# ML estimates (not calculations)

Crystal & Symmetry & Case & Theory & Remark & Result \\
\hline
SrVS(BS3) & Pnma & (121) surface, from the bulk band edges & ML-r²SCAN+U & - & ionisation energy 5.4 eV \\
Fe$_9$GaGe$_2$(10-13) surface & P6$_3$/mmc, No. 194 & - & ML-r²SCAN & - & surface energy 1.9 J m⁻² \\
Rb$_4$NaCuO$_3$ & C2/m, No. 12 & - & ML-r²SCAN+rVV10 & - & valence-band hole effective mass 12 m0 \\
Fm-3m AgCl(100) on P63/mmc Hf(0001) & - & - & ML-r²SCAN+rVV10 & this method failed a lab check & work of separation W$_{sep}$ 2.8 J m⁻² \\
HfNi2Ga on GaN(10-10) & - & - & ML-r²SCAN & - & interface energy 0.7 J m⁻² \\
Y$_6$Mg$_{23}$Pt & P-4m2, No. 115 & - & ML-r²SCAN & - & Drude plasma energy ħΩ_p 2.8 eV \\
Tb$_3$ZrNb$_2$Ru$_6$ & P4/mmm, No. 123 & - & ML-r²SCAN & - & G-modulus 71 GPa \\
monolayer MoS2 on Cr(110) & - & - & ML-r²SCAN+rVV10 & - & work of adhesion W$_{adh}$ for rigid separation 2.1 J m⁻² \\
Li$_5$Sc$_2$Zn$_{10}$Ga$_3$O$_{20}$(310) surface & C2/m, No. 12 & - & ML-r²SCAN & - & surface energy 1.1 J m⁻² \\
Ba3Ca3Al2Rh16 & R3m & - & ML-r²SCAN & - & estimated bandgap 0.0 eV \\
Tl3Co(SrO2)6 & Fm-3 & - & ML-r²SCAN+U & - & bulk modulus B$_0$ 101 GPa \\
Sr3Ca3TeO9 & Cc & neutral O vacancy, O-rich & ML-r²SCAN & - & formation energy 3.6 eV \\
interface between B$_{0.5}$Ga$_{0.5}$O$_{0.91}$N$_{0.39}$ and GaN & - & - & ML-r²SCAN with hybrid band edges & a learned potential made the glass; this method failed a lab check & conduction band discontinuity (B$_{0.5}$Ga$_{0.5}$O$_{0.91}$N$_{0.39}$ minus GaN) 2.1 eV \\
non-crystalline P$_{15.5}$La$_9$Ti$_{7.7}$O$_{67.7}$ & - & - & ML-r²SCAN+rVV10 & a learned potential made the glass & formation energy per atom -3.1 eV/atom \\
Zr$_4$MnRh$_3$ & P4/mmm, No. 123 & - & ML-r²SCAN & - & Drude plasma energy ħΩ_p 4.5 eV \\
Sr$_3$Ag$_3$GeP$_3$Rh$_4$(110) surface & P4/nmm, No. 129 & - & ML-r²SCAN & - & hydrogen adsorption energy calculated with the r²SCAN functional -0.6 eV \\